Formula, Functional, Remark, Electron injection barrier [eV]
Cu(110)/1L ZrSe3 junction, ML-r2SCAN+rVV10 with HSE06 band edges, this method failed a lab check, 0.27
V(100)/1L h-BN junction, ML-r2SCAN+rVV10 with HSE06 band edges, this method failed a lab check, 1.99